Estimates, from a fitted model

ML-estimated band gap [electronvolts]:
Sr₀.₇₅Mg₂.₂₅N₂: 2.82
RbIn₂S₃Br: 2.75
Lu₀.₉₉₅Nd₀.₀₀₅PO₄: 8.67
NaSr₂Dy₃Nb₄O₁₇: 3.98
SmAlHgSe₄: 2.12
NiSb0.6P1.4: 0.55
Lu0.21Er0.79VO4: 3.68
Rb₂NaYI₆: 3.70
K₀.₆Rb₀.₄S₃: 2.45
K2SrV2CoO8 (P21/c): 1.94
GeSe₄Zn₂: 2.11
CsInSe₃: 2.04
Ba₂ZnP₈O₁₅: 5.76
Zn₀.₉Ni₀.₁Se: 2.15
MgAg₂Sn₃Se₈: 1.08
Cu₁.₅Al₁.₅O₄: 2.85
Na₂Mn₇Se₄Cl₄O₁₄: 3.67
Li₂ZrSO₆: 5.55
LiBiSiS4 (P21): 2.03
EuZn₀.₀₂Mg₁.₉₈Bi₂: 0.28
La₆EuScAgS₁₂: 2.10
SrSi₄Al₂Ir₄ (I4̄2m): 0.40
potassium thiogallate (KGaS₂): 3.65
TaAlZn₂O₆: 4.57